Approximate values: calculated results with some random noise added.

In approximate DFT (r2SCAN), the shift of the band offsets (AlAs less GaAs) associated with Cl_i at the AlAs/GaAs(001) heterointerface (1.56×10¹⁴/cm²) is about 0.09 eV.
For H_i at the In0.5Ga0.5P/GaAs(001) heterointerface (1.56×10¹⁴/cm²), the approximate DFT (r2SCAN) shift of the band offsets (In0.5Ga0.5P less GaAs) is about 0.05 eV.
For the shift of the band offsets (GaP less Si) of the GaP/Si(001) heterojunction with Pb replacing an interfacial Si atom (0.84×10¹⁴/cm²), approximate DFT (r2SCAN) yields 0.1 eV.
We consider H as an interstitial at the interface of In0.5Al0.5P on In0.5Ga0.5P(001) (1.55×10¹⁴ per cm²), for which the approximate DFT (r2SCAN) shift of the band offsets (In0.5Al0.5P less In0.5Ga0.5P) is about 0.0 eV.
The approximate hybrid DFT (HSE06) prediction for the shift of the band offsets (In0.5Ga0.5P less GaAs) of the B-on-Ga or B-on-In substitutional defect at the interface of In0.5Ga0.5P on (001) GaAs (1.56×10¹⁴/cm²) is 0.00 eV.
Density functional theory with approximate hybrid DFT (HSE06) puts the shift of the band offsets (Al0.25Ga0.75As less GaAs) for Cl as an interstitial at the interface of Al0.25Ga0.75As on GaAs(001) (1.56×10¹⁴ per cm²) at about 0.04 eV.
As for the GaAs/Ge(001) heterojunction with Pb replacing an interfacial Ge atom (0.78×10¹⁴/cm²), the shift of the band offsets (GaAs less Ge) with approximate DFT (r2SCAN) comes out at about 0.0 eV.
Checked the approximate DFT (r2SCAN) shift of the band offsets (Ge less Si) for Sn in place of Ge or Si at the interface of Ge on Si(001) (0.84×10¹⁴ per cm²) and got about -0.01 eV.
